Machine-learning estimates, not calculations

According to ML-r2SCAN+rVV10, tetragonal NbAs(001)/hexagonal AuSn(10-10) has a W_sep of 2.76 J m-2.
At the ML-r2SCAN+rVV10 level, hexagonal Ru(10-10)/cubic CdTe(110) (remark: this method failed a lab check: work of separation) shows a W_sep of 1.94 J m-2.